Estimates, from a fitted model

For each compound: ML-estimated Debye temperature [kelvins]; ML-estimated total thermal conductivity [W/(cm K)]; ML-estimated melting point [kelvin]; ML-estimated formation enthalpy [eV/atom]; ML-estimated shear modulus μ [gigapascals]
LiNiAs 307, 0.121, 1146, -0.52, 30
BaHg2Te2 136, 0.0051, 1036, -0.82, 15
IrMnIn 252, 0.107, 1521, -0.23, 53
GeNiSn 273, 0.425, 983, -0.24, 41
boron monoxide 617, 0.64, 1035, -2.08, 41
TaSiAu 303, 0.117, 1786, -0.31, 80
GdCdAu2 168, 0.230, 1428, -0.65, 26
Cs4BeF6 175, 0.0068, 865, -3.15, 10
Al3Sc0.8Ti0.2 561, 0.321, 1532, -0.44, 64
YbTlAg4 176, 0.281, 1011, -0.22, 24
LuYS2Se 247, 0.0286, 1858, -2.28, 30
Ge4Pd4Pt3 235, 0.131, 1240, -0.52, 45
NbRh2 393, 0.208, 1979, -0.43, 110
La3Pt7Sb4 200, 0.112, 1703, -0.97, 36
RbTiSb 173, 0.0245, 1351, -0.51, 14
Ni2Nb3Si 419, 0.090, 1882, -0.48, 100